ML-r²SCAN+rVV10 with HSE06 band edges predicts that a tetragonal TiAl (001) contact to hexagonal Li3P (10-10) (remark: this method failed a lab check) has an electron barrier of -0.34 eV.

an ML model of an optimally tuned hybrid with spin-orbit coupling predicts that CsCuWSe4 (I-4) has a predicted band gap of 2.43 eV.

ML-HSE predicts that MgSrS2 (I-42d, No. 122) has a predicted band gap of 3.94 eV.

ML-HSE06 + SOC predicts that In0.1875Al0.8125Sb/InP on AlSb(001) (remark: this method failed a lab check) has a hole barrier from the first layer into the second of 0.46 eV.

ML-r²SCAN+rVV10, quasi-harmonic to first order predicts that Ni3Zn4Ta4 (Cm, No. 8) has a mean linear thermal expansion at 300 K by r2SCAN of 8.9 10⁻⁶/K.

ML-DD-RSH-CAM predicts that a Ge self-interstitial in GeAsTe3 (P-31m, No. 162) (remark: further charges may be stable) has a transition level above valence band (+1/0) of 0.51 eV.

ML-r²SCAN gives a-Co0.37Zr0.09Hf0.05B0.49 (remark: a learned potential made the glass) a density of 7.72 g/cm³.

ML-r²SCAN gives Al5Rh3Li2 (R-3, No. 148) a plasma frequency of 4.30 eV.

ML-r²SCAN+rVV10 predicts that a single S ↔ C site swap in CS (Fm-3m, No. 225) (charge: 0) has an energy to exchange two nearby atoms of 2.99 eV.

ML-r²SCAN gives BeZnB5 (P4mm, No. 99) a predicted band gap of 0.00 eV.

ML-r²SCAN+U+rVV10 predicts that NiPb2F6 (P-3, No. 147) (T = 300 K) has an isotopically pure lattice thermal conductivity of 1.23 W/(m K).

ML-r²SCAN predicts that LaSeN2F (Cmcm, No. 63) (T = 300 K) has an isotopically pure lattice thermal conductivity of 3.4 W/(m K).